| Crystal | Symmetry | Method | Reflectivity (650 nm) [%] |
|---|---|---|---|
| YFe2RuB2 | Imm2 | ML-r²SCAN | 54.7 |